formula; symmetry; theory; daylight transmittance of a 10 nm film [%]
cubic Cu7 In1; Fm-3m; ML-r2SCAN; 42.8
tetragonal Ga1 Si1 Y4; I422; ML-r2SCAN; 33.5
orthorhombic Al3 Ba2 O7 Y1; Pmmm; ML-r2SCAN; 85.9
Mg4Ir7Sb6; Im-3m; ML-r2SCAN; 21.5
Ti3Rh3Zn8; Immm; ML-r2SCAN; 22.4
monoclinic Bi2 Pd6 Sn1 Th6; C2; ML-r2SCAN; 24.4
tetragonal Ca2 Mg3; I4/mmm; ML-r2SCAN; 39.8
Rh3AgGe; C2/m; ML-r2SCAN; 19.9
Mn3PtGa3; C2/m; ML-r2SCAN; 24.5
orthorhombic La2 Nb1 Rh1; Amm2; ML-r2SCAN; 19.1
trigonal Cr3 N6 Sc4; P-3m1; ML-r2SCAN; 44.2
orthorhombic P3 Se8 Ta2; Pbam; ML-r²SCAN+rVV10; 49.4